Read every value below as a machine-learned estimate of what the stated method would give, not as a calculation or measurement. Some random noise has been added.

Method: ML-estimated r²SCAN; property: work of separation; structure: a film of Ru(0001) on LaAlO3(10-10) (rhombohedral perovskite type) with N at 7.1 atoms per nm² at the interface (remark: not checked against measurements); value: 0.8 J/m2.
For Sc2O3(110) (bixbyite type) coated with Au(001), with 5.9 S atoms per square nanometre at the boundary (remark: not checked against measurements), the ML-estimated r²SCAN work of separation (relaxed, with the impurity staying on whichever surface gives the lower energy) is 0.1 J/m2.
For Au(001)/LiTaO3(10-10) (lithium niobate type) with a sheet density of 8.5e14 F atoms per cm² between film and substrate (remark: this method failed a lab check: a work of adhesion's change between two substrates), we find the ML-estimated r2SCAN+rVV10 relaxed separation work (lower of the values for leaving the impurity on the film or on the substrate) to be 1.54 J/m2.
The ML-estimated r2SCAN+rVV10 value of the relaxed work of separation (impurity left on the energetically preferred surface) for the Nb(110)-on-Si-ended La2SiO5(010) (X1 oxyorthosilicate type) interface carrying B at a dose of 1.2e15 cm^-2 (remark: this method failed a lab check: a work of adhesion's change between two substrates) is about 1.29 J/m2.
Question: For Os(0001) on GeO2(110) (rutile structure) with 1.1e15 atoms/cm² of B trapped beneath the film (remark: this method failed a lab check: a work of adhesion's change between two substrates), what is the relaxed film-substrate work of separation in ML-estimated r2SCAN+rVV10? Answer: about 2.41 J/m2.
ML-estimated r²SCAN puts the work of adhesion (energy per area to part the interface into relaxed surfaces, leaving the impurity where the energy is lower) for the Sb(0001)/TiSi2(001) (C54 structure) stack with 7.3 atoms/nm² of O between the layers (remark: not checked against measurements) at 0.1 J/m2.
Going by ML-estimated r2SCAN+rVV10, the relaxed work of separation (impurity left on the energetically preferred surface) for the Ru(0001)/MgO(110) (rock salt type) stack with 6.4e14 atoms/cm² of S between the layers (remark: this method failed a lab check: a work of adhesion's change between two substrates) should be 0.97 J/m2.
The relaxed work of separation (impurity left on the energetically preferred surface) obtained with ML-estimated r2SCAN+rVV10 for Mo(110) on HfO2(001) (tetragonal zirconia structure) with 14.1 atoms of S per square nanometre between them (remark: this method failed a lab check: a work of adhesion's change between two substrates) is about 0.4 J/m2.
Within the ML-estimated r²SCAN approximation, the relaxed work of adhesion for the NiAl(110)/TiB(101) (FeB type) boundary decorated with an amount of F equivalent to 0.58 ML (remark: not checked against measurements) takes the value about 0.7 J/m2.
The entry for the Au(001)/HfGeO4(001) (scheelite type) junction incorporating S at 11.1 atoms per nm² (remark: this method failed a lab check: a work of adhesion's change between two substrates) records the ML-estimated r2SCAN+rVV10 relaxed work of separation as 0.3 J/m2.
As for Ag(111) on Ru-ended RuSi(111) (caesium chloride type) with H at an areal density of 5.1 nm^-2 between them (remark: not checked against measurements), the relaxed adhesion energy (work per area to split the interface, minimized over which surface keeps the impurity) with ML-estimated r²SCAN comes out at 1.88 J/m2.
When Zn(0001) on C-ended WC(0001) (tungsten carbide type) with O at a coverage of 0.22 ML between them (remark: this method has passed no lab check, and failed one on pairs that react) is treated with ML-estimated r2SCAN+rVV10, the work of separation is 2.66 J/m2.
In the ML-estimated r²SCAN description of the Sb(0001)/Hf-ended HfB2(0001) (aluminium diboride type) interface with Cl at an areal density of 4.9 nm^-2 (remark: not checked against measurements), the work of separation after relaxation is about 0.6 J/m2.
